# Output of a DFT surrogate for materials that may not exist (not simulated directly)

We ran ML-r2SCAN meta-GGA on Gd2VO4(AsO4) [I-4m2, #119] and found that its ε(0) is 11.
When glassy B20.3Si15.4Y8.4O20.1N35.8 is calculated with ML-r2SCAN+rVV10 (remark: a learned potential made the glass), the mass density (ρ) is 3.2 g/cm^3.
When amorphous Ti77As12Ta11 oxide is calculated with ML-r2SCAN+rVV10 (remark: a learned potential made the glass), the E is 106 GPa.
When AgCuCdSnTe4 [I-4] is calculated with ML-r2SCAN meta-GGA, the estimated electronic band gap is 0.1 eV.
When gallium nitride with an a-Nb0.7Ga0.3O2.2 overlayer is calculated with ML-r2SCAN with hybrid band edges (remark: a learned potential made the glass; this method failed a lab check), the CBO (insulator relative to the semiconductor) is 1.0 eV.
We ran ML-r2SCAN+rVV10 with HSE06 band edges on molybdenum ditelluride monolayer/tantalum(111) (remark: this method failed a lab check) and found that its barrier height Φ_Bn is 0.6 eV.
When the (3 1 2) WNiRhPt surface [I-4m2, #119] is calculated with ML-RPBE, the RPBE adsorption energy of C is 1.8 eV.
We ran ML-r2SCAN, quasi-harmonic to first order on tantalum(II) oxide [P-6m2, #187] and found that its r2SCAN-calculated average linear thermal expansivity at T = 300 K is 7 ×10⁻⁶ K⁻¹.